## Ca10(O2)(PO4)6 (space group P-3), at 300 K
ML-r2SCAN meta-GGA results
v_median of heat-carrying phonons: 3.31 km/s

## Al2TeO6 (space group Pnnm)
ML-HSE06 hybrid DFT results
estimated energy gap including spin-orbit interaction: 4.97 eV

## Sr7CaAg12 (space group P-4m2)
ML-r2SCAN meta-GGA results
C66: 16.9 GPa

## WPd5Al (space group P4/mmm)
ML-r2SCAN meta-GGA results
C13: 152 GPa